Estimates for ideal, clean interfaces

hexagonal Ru(10$\bar{1}$0) with a L12 CuAu$_3$(100) overlayer was studied in surrogate r²SCAN+rVV10, where its work per unit area to separate the interface into two free surfaces equals 3.89 J/m^2.
Within surrogate r²SCAN+rVV10, Pmmn Ag3Sn(001) on Fm-3m Co(111) is found to have a work per unit area to separate the interface into two free surfaces of 2.37 J/m^2.
orthorhombic PbZrO$_3$(001) with a tetragonal AgAlSe$_2$(101) overlayer was studied in surrogate r²SCAN+rVV10, where its work per unit area to separate the interface into two free surfaces equals 1.34 J/m^2.
Within surrogate r²SCAN+rVV10, monoclinic ZnSiO$_3$(100) with a hexagonal Na$_3$Sb(0001) overlayer is found to have a work per unit area to separate the interface into two free surfaces of 1.69 J/m^2.
mullite-type Bi$_2$Al$_4$O$_9$(010) with a tetragonal Hf$_5$Te$_4$(110) overlayer was studied in surrogate r²SCAN+rVV10 (remark: this method failed a lab check: work of separation), where its work per unit area to separate the interface into two free surfaces equals 1.14 J/m^2.
Within surrogate r²SCAN+rVV10, tetragonal CrO$_2$(110) with a hexagonal Ti$_3$Se$_4$(10$\bar{1}$0) overlayer is found to have a work per unit area to separate the interface into two free surfaces of 2.35 J/m^2.
orthorhombic TlAgTe(100) with a fcc Cu(100) overlayer was studied in surrogate r²SCAN+rVV10 (remark: this method failed a lab check: work of separation), where its work per unit area to separate the interface into two free surfaces equals 1.35 J/m^2.
Within surrogate r²SCAN+rVV10, tetragonal Ti$_4$O$_5$(100) with a cubic NbO(100) overlayer is found to have a work per unit area to separate the interface into two free surfaces of 3.19 J/m^2.
Within surrogate r²SCAN+rVV10, CsCl-type NdZn(100) with a hexagonal Nb$_5$N$_6$(0001) overlayer is found to have a work per unit area to separate the interface into two free surfaces of 3.07 J/m^2.
Within surrogate r²SCAN+rVV10, Pm-3m CuAu3(111) on Cmc21 Ge2ON2(110) (remark: this method failed a lab check: work of separation) is found to have a work per unit area to separate the interface into two free surfaces of 1.64 J/m^2.
cubic BaZrO$_3$(110) with a cubic ZnAl$_2$O$_4$(110) overlayer was studied in surrogate r²SCAN+rVV10, where its work per unit area to separate the interface into two free surfaces equals 2.87 J/m^2.
cubic Mo$_3$Si(110) with a fcc Au(110) overlayer was studied in surrogate r²SCAN+rVV10, where its work per unit area to separate the interface into two free surfaces equals 3.99 J/m^2.